# Properties predicted by machine learning (not first-principles results)

1. Zr5Sc4Sn5Ir6Se (space group P31m): ML-DFT-r2SCAN energy of formation -1.03 eV per atom